crystal  theory  remark  result
junction between Ge and Si₀.₃₇₅Ge₀.₆₂₅ on Si₀.₀₃Ge₀.₉₇(001)  ML-HSE06 + spin-orbit coupling  this method failed a lab check  conduction band offset (Si₀.₃₇₅Ge₀.₆₂₅ relative to Ge) -0.21 eV
junction between Si₀.₀₃₁₂₅Ge₀.₉₆₈₇₅ and GaP₀.₆₈₇₅Sb₀.₃₁₂₅ on GaAs(110)  ML-HSE06 + spin-orbit coupling  this method failed a lab check  conduction band offset (GaP₀.₆₈₇₅Sb₀.₃₁₂₅ relative to Si₀.₀₃₁₂₅Ge₀.₉₆₈₇₅) 0.34 eV
junction between GaAs₀.₃₇₅Sb₀.₆₂₅ and In₀.₄₃₇₅Al₀.₅₆₂₅As₀.₈₇₅Sb₀.₁₂₅ on InP(001)  ML-HSE06 + spin-orbit coupling  this method failed a lab check  conduction band offset (In₀.₄₃₇₅Al₀.₅₆₂₅As₀.₈₇₅Sb₀.₁₂₅ relative to GaAs₀.₃₇₅Sb₀.₆₂₅) 0.02 eV
junction between Hg₀.₃₇₅Mg₀.₆₂₅Se and Hg₀.₀₆₂₅Mg₀.₉₃₇₅S₀.₆₈₇₅Te₀.₃₁₂₅ on InAs(001)  ML-HSE06 + spin-orbit coupling  this method failed a lab check  conduction band offset (Hg₀.₀₆₂₅Mg₀.₉₃₇₅S₀.₆₈₇₅Te₀.₃₁₂₅ relative to Hg₀.₃₇₅Mg₀.₆₂₅Se) 0.94 eV
junction between In₀.₁₂₅Ga₀.₈₇₅As and In₀.₃₇₅Al₀.₆₂₅As₀.₆₈₇₅Sb₀.₃₁₂₅ on GaAs(001)  ML-HSE06 + spin-orbit coupling  this method failed a lab check  conduction band offset (In₀.₃₇₅Al₀.₆₂₅As₀.₆₈₇₅Sb₀.₃₁₂₅ relative to In₀.₁₂₅Ga₀.₈₇₅As) 0.31 eV
junction between In₀.₅Ga₀.₅As₀.₅P₀.₅ and Ge on MgS₀.₅Te₀.₅(110)  ML-HSE06 + spin-orbit coupling  this method failed a lab check  conduction band offset (Ge relative to In₀.₅Ga₀.₅As₀.₅P₀.₅) -0.18 eV
junction between In₀.₂₅Ga₀.₇₅P and GaP on GaP₀.₈₇₅Sb₀.₁₂₅(110)  ML-HSE06 + spin-orbit coupling  this method failed a lab check  conduction band offset (GaP relative to In₀.₂₅Ga₀.₇₅P) 0.03 eV
Ge/Si0.65625Ge0.34375 on Si0.5625Ge0.4375(001)  ML-HSE06 + spin-orbit coupling  this method failed a lab check  conduction band offset (Si₀.₆₅₆₂₅Ge₀.₃₄₃₇₅ relative to Ge) -0.36 eV
junction between In₀.₅Ga₀.₅P and Hg₀.₆₈₇₅Cd₀.₃₁₂₅Te on MgTe(001)  ML-HSE06 + spin-orbit coupling  this method failed a lab check  conduction band offset (Hg₀.₆₈₇₅Cd₀.₃₁₂₅Te relative to In₀.₅Ga₀.₅P) -0.16 eV
Si0.96875Sn0.03125/Si0.25Ge0.6875Sn0.0625 on Si0.25Ge0.75(001)  ML-HSE06 + spin-orbit coupling  this method failed a lab check  conduction band offset (Si₀.₂₅Ge₀.₆₈₇₅Sn₀.₀₆₂₅ relative to Si₀.₉₆₈₇₅Sn₀.₀₃₁₂₅) 0.63 eV
junction between In₀.₄₃₇₅Al₀.₅Ga₀.₀₆₂₅P and Al₀.₁₈₇₅Ga₀.₈₁₂₅As on GaAs(001)  ML-HSE06 + spin-orbit coupling  this method failed a lab check  conduction band offset (Al₀.₁₈₇₅Ga₀.₈₁₂₅As relative to In₀.₄₃₇₅Al₀.₅Ga₀.₀₆₂₅P) 0.02 eV
junction between GaSb and In₀.₉₃₇₅Al₀.₀₆₂₅As₀.₇₅P₀.₂₅ on InP(110)  ML-HSE06 + spin-orbit coupling  this method failed a lab check  conduction band offset (In₀.₉₃₇₅Al₀.₀₆₂₅As₀.₇₅P₀.₂₅ relative to GaSb) -0.60 eV
junction between Ge and In₀.₁₈₇₅Al₀.₈₁₂₅As₀.₄₃₇₅P₀.₅₆₂₅ on InP(110)  ML-HSE06 + spin-orbit coupling  this method failed a lab check  conduction band offset (In₀.₁₈₇₅Al₀.₈₁₂₅As₀.₄₃₇₅P₀.₅₆₂₅ relative to Ge) 0.52 eV
junction between MgS₀.₀₆₂₅Te₀.₉₃₇₅ and Hg₀.₅Cd₀.₅Se₀.₀₆₂₅Te₀.₉₃₇₅ on CdTe(001)  ML-HSE06 + spin-orbit coupling  this method failed a lab check  conduction band offset (Hg₀.₅Cd₀.₅Se₀.₀₆₂₅Te₀.₉₃₇₅ relative to MgS₀.₀₆₂₅Te₀.₉₃₇₅) -1.55 eV
junction between InAs and In₀.₅Al₀.₅As₀.₆₂₅Sb₀.₃₇₅ on GaSb(110)  ML-HSE06 + spin-orbit coupling  this method failed a lab check  conduction band offset (In₀.₅Al₀.₅As₀.₆₂₅Sb₀.₃₇₅ relative to InAs) 0.74 eV
junction between InSb and MgTe on CdS₀.₁₈₇₅Te₀.₈₁₂₅(110)  ML-HSE06 + spin-orbit coupling  this method failed a lab check  conduction band offset (MgTe relative to InSb) 1.24 eV
junction between ZnSe and In₀.₇₅Al₀.₂₅P on In₀.₃₇₅Ga₀.₆₂₅As(001)  ML-HSE06 + spin-orbit coupling  this method failed a lab check  conduction band offset (In₀.₇₅Al₀.₂₅P relative to ZnSe) 0.07 eV
junction between GaAs₀.₄₃₇₅Sb₀.₅₆₂₅ and In₀.₂₅Ga₀.₇₅Sb on GaSb(001)  ML-HSE06 + spin-orbit coupling  this method failed a lab check  conduction band offset (In₀.₂₅Ga₀.₇₅Sb relative to GaAs₀.₄₃₇₅Sb₀.₅₆₂₅) 0.31 eV
In0.3125Al0.1875Ga0.5As0.625P0.375/Zn0.875Mg0.125S0.3125Te0.6875 on InP(001)  ML-HSE06 + spin-orbit coupling  this method failed a lab check  conduction band offset (Zn₀.₈₇₅Mg₀.₁₂₅S₀.₃₁₂₅Te₀.₆₈₇₅ relative to In₀.₃₁₂₅Al₀.₁₈₇₅Ga₀.₅As₀.₆₂₅P₀.₃₇₅) 0.47 eV
junction between Ge and AlAs₀.₈₇₅P₀.₁₂₅ on Al₀.₂₅Ga₀.₇₅As(001)  ML-HSE06 + spin-orbit coupling  this method failed a lab check  conduction band offset (AlAs₀.₈₇₅P₀.₁₂₅ relative to Ge) -0.07 eV
junction between In₀.₁₈₇₅Ga₀.₈₁₂₅As₀.₄₃₇₅Sb₀.₅₆₂₅ and AlSb on In₀.₂₅Ga₀.₇₅Sb(110)  ML-HSE06 + spin-orbit coupling  this method failed a lab check  conduction band offset (AlSb relative to In₀.₁₈₇₅Ga₀.₈₁₂₅As₀.₄₃₇₅Sb₀.₅₆₂₅) 1.25 eV
junction between In₀.₅₆₂₅Al₀.₄₃₇₅As and In₀.₁₈₇₅Ga₀.₈₁₂₅As on InP(110)  ML-HSE06 + spin-orbit coupling  this method failed a lab check  conduction band offset (In₀.₁₈₇₅Ga₀.₈₁₂₅As relative to In₀.₅₆₂₅Al₀.₄₃₇₅As) -0.48 eV
junction between CdSe and In₀.₁₈₇₅Al₀.₈₁₂₅As₀.₅Sb₀.₅ on GaSb(001)  ML-HSE06 + spin-orbit coupling  this method failed a lab check  conduction band offset (In₀.₁₈₇₅Al₀.₈₁₂₅As₀.₅Sb₀.₅ relative to CdSe) 1.04 eV
junction between In₀.₇₅Al₀.₂₅As₀.₉₃₇₅P₀.₀₆₂₅ and In₀.₇₅Ga₀.₂₅As₀.₈₁₂₅P₀.₁₈₇₅ on InP(001)  ML-HSE06 + spin-orbit coupling  this method failed a lab check  conduction band offset (In₀.₇₅Ga₀.₂₅As₀.₈₁₂₅P₀.₁₈₇₅ relative to In₀.₇₅Al₀.₂₅As₀.₉₃₇₅P₀.₀₆₂₅) -0.24 eV